Estimates, from a fitted model

For each compound: ML-estimated longitudinal wave velocity [km·s⁻¹]; ML-estimated incompressibility [GPa]; ML-estimated θ_D [kelvins]
HoMgRu2 4.58 130 280
LiCo2S 5.5 100 370
GeBTe3 2.97 33 190
CrAg3GeS5 4.13 59 220
LiHoGe 4.60 66 340
NaCaSb 4.18 33 270
Ca9Al5Ga6P17 6.1 64 390
LiCrSe2 4.27 52 290